Machine-learning estimates, not calculations

Calculations on Al(111) on OsO2(110) (rutile structure) with surrogate r²SCAN+rVV10 (remark: this method has passed no lab check, and failed one on pairs that react) yield an ideal work of separation (W_sep) of 2.81 J/m².
With surrogate r²SCAN+rVV10, we obtain for a BaBiO3(111) (C2/m)/ScNiBi(110) (F-43m) junction a separation work of 3.01 J/m².
Calculations on an InGaAs2(100) (P-4m2) [zincblende (110)]/KBr(110) (Fm-3m) junction with surrogate r²SCAN+rVV10 yield a separation work of 0.26 J/m².
With surrogate r²SCAN+rVV10, we obtain for an AgScSe2(10-14) (P-3m1)/TlInS2(10-10) (P63/mmc) junction a separation work of 0.98 J/m².
Calculations on a Ge(111) (Fd-3m)/Sr2PdO3(001) (Immm) junction with surrogate r²SCAN+rVV10 yield a separation work of 1.02 J/m².
With surrogate r²SCAN+rVV10, we obtain for P42/mnm MoO2(101) on Pmmn Cu3Sn(100) a separation work of 1.55 J/m².
With surrogate r²SCAN+rVV10, we obtain for a Nb2B3(111) (Cmcm)/YZn(110) (Pm-3m) junction a separation work of 3.03 J/m².
Calculations on P-3m1 Sb2Te(0001) on R-3m NaRhO2(10-14) with surrogate r²SCAN+rVV10 (remark: this method failed a lab check: work of separation) yield a separation work of 0.7 J/m².